Neural-network predictions for possibly hypothetical materials (not first-principles results):

We ran ML-r2SCAN meta-GGA on amorphous Al2O3 covered by CoY (remark: a learned potential made the glass) and found that its unrelaxed work of separation is 2.8 J/m2.

When Sc4CrZn3(1 1 8) surface (space group P4/mmm, no. 123) is calculated with ML-r2SCAN meta-GGA, the γ_surf is 1.5 J/m2.